Rough figures, taken from calculations and perturbed at random

- HfSiO4 (I41/amd), Al on Si's site next to N on O's site: approximate HSE06 (remark: Al_Si–N_O(+4) has rearranged away from the named sites; N_O(+5) may not be converged; the host may rearrange around N_O(+5)) association energy (positive means attraction) for Al_Si^- + N_O^5+ ⇌ (Al_Si–N_O)^4+ 4.23 eV